# Surrogate-model predictions for materials that may not exist

We ran ML-r2SCAN on a-Mg0.45Si0.36Al0.19Ox (remark: a learned potential made the glass) and found that its formation energy is -2.97 eV/atom.
When H21C17N9O9 [C2, No. 5] (calculated at 300 K) is calculated with ML-r2SCAN, the isotopically pure lattice thermal conductivity is 1.48 W/(m K).
We ran ML-r²SCAN+rVV10 with HSE06 band edges on Fd-3m LuIr2(111) on I-4 Cu2ZnSnSe4(100) (remark: this method failed a lab check) and found that its electron barrier is 0.11 eV.
When interstitial O in C12H16N2O4Se [C2] is calculated with ML-r²SCAN with HSE06 band edges (remark: further charges may be stable), the transition level above valence band (+1/0) is 0.55 eV.
When one germanium and one palladium atom with their lattice sites swapped in lanthanum palladium germanide (La4PdGe) [Pmmn, No. 59] (charge: 0) is calculated with ML-r2SCAN, the energy to exchange two nearby atoms is 0.45 eV.
We ran ML-r²SCAN+rVV10 on Na2LiAlCl4 [P2/m] and found that its hole mass is 1.69 m_e.
We ran ML-r2SCAN on ordered K0.5Na0.5AuO2 (110) [C2/m, No. 12] and found that its ionization energy is 4.19 eV.
We ran ML-HSE06 + spin-orbit coupling on the Si0.03125Ge0.96875–ZnSe0.8125Te0.1875 heterointerface (substrate: GaAs(001)) (remark: this method failed a lab check) and found that its electron barrier from the first layer into the second is 0.12 eV.
When the AlAs–Ge0.90625Sn0.09375 heterointerface (substrate: Ge(001)) is calculated with ML-HSE06 + spin-orbit coupling (remark: this method failed a lab check), the hole barrier from the first layer into the second is -1.41 eV.
We ran ML-r2SCAN on strontium neodymium platinum sulfide (SrNd2PtS5) [P-4m2, No. 115] and found that its bulk modulus is 74 GPa.
We ran ML-r²SCAN+rVV10 with HSE06 band edges on P63/mmc CuS(0001) on R-3 Te4O9(0001) (remark: this method failed a lab check) and found that its electron barrier is 0.23 eV.
We ran ML-r2SCAN on the InP(100)/VNi2 interface and found that its interface energy is 0.25 J/m².